Estimates from a network trained on simulations for real and hypothetical materials (not calculations):

Zn3In [Pmmn] | ML-r2SCAN | average sound velocity 1.77 km/s
Na4Sc8PoN6O6 [P-6] | ML-r2SCAN | average sound velocity 4.30 km/s
La2PdRhZr2 [P-6m2] | ML-r2SCAN | average sound velocity 1.87 km/s
Cs3Tb2Br3Cl12 [I-4m2] | ML-r2SCAN+rVV10 | average sound velocity 1.61 km/s
Ca2Sn5N8 [Pmn21] | ML-r2SCAN | average sound velocity 3.29 km/s
V5O9 [P-1] | ML-r2SCAN | average sound velocity 5.03 km/s
ordered Hf0.5Zr0.5Ni [Amm2] | ML-r2SCAN | average sound velocity 2.28 km/s
V3NiGe4 [Pm] | ML-r2SCAN | average sound velocity 3.65 km/s
Ru2Co3O8 [P-1] | ML-r2SCAN+U | average sound velocity 3.97 km/s
Sr2YNpO6 [P21/c] | ML-r2SCAN | average sound velocity 3.43 km/s
Ca2AlPtY6 [C2/m] | ML-r2SCAN+U | average sound velocity 2.50 km/s
TlCd6O17 [P-3m1] | ML-r2SCAN+U | average sound velocity 2.31 km/s
Rb4Pr3NdO8 [C2] | ML-r2SCAN | average sound velocity 2.92 km/s
CrSn(SiO4)2 [P21/m] | ML-r2SCAN+U | average sound velocity 4.14 km/s
CaZrAg [P4/nmm] | ML-r2SCAN | average sound velocity 2.47 km/s
Hf4ZrC4 [I4/m] | ML-r2SCAN | average sound velocity 4.05 km/s
CaGd2O4 [Pnma] | ML-r2SCAN | average sound velocity 3.05 km/s
La4Ti3Pd [Pmm2] | ML-r2SCAN | average sound velocity 1.89 km/s
Ti3Mo [I4/mmm] | ML-r2SCAN | average sound velocity 2.45 km/s
PdCu2In5 [I4/mmm] | ML-r2SCAN | average sound velocity 1.93 km/s
Mg2PdPt5 [Pbam] | ML-r2SCAN | average sound velocity 2.45 km/s
C30H40N2O2S4 [P-1] | ML-r2SCAN+rVV10 | average sound velocity 2.26 km/s
Ge2Te2Se [Cmc21] | ML-r2SCAN+rVV10 | average sound velocity 1.64 km/s
Sc6Mg5In [Cmmm] | ML-r2SCAN | average sound velocity 3.67 km/s
SrInO(PO4) [Pnma] | ML-r2SCAN | average sound velocity 3.29 km/s
Nb8H6I2CuN2 [Cmcm] | ML-r2SCAN+rVV10 | average sound velocity 2.49 km/s
Sr3P2S8 [P21/c] | ML-r2SCAN+rVV10 | average sound velocity 2.49 km/s
Ce3Ti2Al2CN [P1] | ML-r2SCAN | average sound velocity 3.39 km/s
Ba2Ni5B4 [C2/m] | ML-r2SCAN | average sound velocity 2.85 km/s
BaCaLaSbO6 [P-1] | ML-r2SCAN | average sound velocity 3.45 km/s
MnNi7As2 [I4/mmm] | ML-r2SCAN | average sound velocity 3.04 km/s
CaPd2Cu [P63/mmc] | ML-r2SCAN | average sound velocity 2.53 km/s